Estimated by a model fitted to DFT

With ML-predicted HSE, we obtain for the Li-Lu pair (Li_Hf–Lu_Hf) in m-hafnium oxide (remark: shallow levels aren't counted) a transition level above valence band (-1/-2) of 1.42 eV.